Estimates, from a fitted model

At room temperature the ML-estimated rigidity of La0.9Y0.1 is approximately 16.2 GPa.
Actually the ML-estimated rigidity modulus of titanium vanadium chromium oxide (Ti0.8142V0.0708Cr0.112O0.0018) is 36 gigapascals.